These calculated values have been blurred a little, so none is exact.

Note that the approximate r2SCAN meta-GGA E(+1/0) - E_VBM for the S-N pair (SSi–NSi) in c-Si is 0.59 eV.
Within the approximate PBE0 approximation, the E(0/-2) - E_VBM for F on O's site next to Mg on Al's site in θ-Al2O3 (C2/m) takes the value 6.8 eV.
The approximate PBE0 result for the E(0/-1) - E_VBM of an oxygen divacancy (VO–VO) in hexagonal GeO2 is about 5.5 eV.
Method: approximate HSE06 hybrid DFT; property: E(+1/0) - E_VBM; structure: the C-S pair (C_i–S_Si) in diamond cubic Si (remark: S_Si–C_i(0) can rearrange into a lower defect; S_Si–C_i(0) has rearranged away from the named sites; S_Si–C_i can rearrange into a lower defect); value: about 0.0 eV.
Evaluating the E(-1/-2) - E_VBM for Al on Si's site next to Y on Zr's site in ZrSiO4 (I41/amd) with approximate HSE06 hybrid DFT gives 0.7 eV.
For the O-O pair (OC–OC) in 4H-SiC, approximate r2SCAN meta-GGA gives the E(+2/0) - E_VBM as 2.07 eV.
Approximate PBE0 predicts the E(-2/-4) - E_VBM for a silicon–oxygen divacancy (VSi–VO) in α-quartz SiO2 (P3221, #154) (remark: v_O–v_Si(-2) may not be converged; v_O–v_Si(-4) may not be converged) to be about 8.45 eV.
We report the approximate PBE0 E(+6/+4) - E_VBM for the Sr-N pair (SrLa–NO) in hexagonal La2O3 (P-3m1, #164) (remark: N_O–Sr_La(+6) may not be converged; the host may rearrange around N_O–Sr_La(+4); N_O–Sr_La(+4) may not be converged) as 1.3 eV.
The approximate r2SCAN meta-GGA functional places the E(+3/+1) - E_VBM for C on O's site next to interstitial H in monoclinic ZrO2 (P21/c) at 1.54 eV.
Density functional theory with approximate r2SCAN meta-GGA puts the E(+2/0) - E_VBM for the Hf-Ge pair (HfAl–GeAl) in sapphire (Al2O3) at about 3.78 eV.
The E(-1/-2) - E_VBM for the Ta-C pair (TaMo–CS) in 2H-MoS2, according to approximate HSE06 hybrid DFT, is about 0.96 eV.
If approximate HSE06 hybrid DFT is used for the Ti-C pair (TiIn–CO) in bixbyite In2O3 (remark: C_O–Ti_In(+7) has rearranged away from the named sites; the host may rearrange around C_O–Ti_In(+7); C_O–Ti_In(+7) may not be converged; the host may rearrange around C_O–Ti_In(+5); C_O–Ti_In(+5) may not be converged), the resulting E(+7/+5) - E_VBM is about 0.98 eV.
